Output of a DFT surrogate for known or invented materials (not simulated directly):

## F4MnNi (C2)
ML-r2SCAN+U results
remark: without LO-TO splitting
top optical phonon: 493 cm-1

## V3OF11 (P1)
ML-r2SCAN+U results
remark: without LO-TO splitting
top optical phonon: 940 cm-1

## KO7Si2U (P4/mbm)
ML-r2SCAN+U results
remark: without LO-TO splitting
top optical phonon: 1158 cm-1

## KN3 (I4/mcm)
ML-r²SCAN results
remark: without LO-TO splitting
top optical phonon: 2120 cm-1

## Ba2La5O16ScTa2 (P-1)
ML-r²SCAN results
remark: without LO-TO splitting
top optical phonon: 757 cm-1

## V5Ge3 (I4/mcm)
ML-r²SCAN results
remark: without LO-TO splitting
top optical phonon: 363 cm-1

## AsIn3O7 (C222_1)
ML-r²SCAN results
remark: without LO-TO splitting
top optical phonon: 825 cm-1

## InSbTe2 (R3m)
ML-r2SCAN+rVV10 results
remark: without LO-TO splitting
top optical phonon: 144 cm-1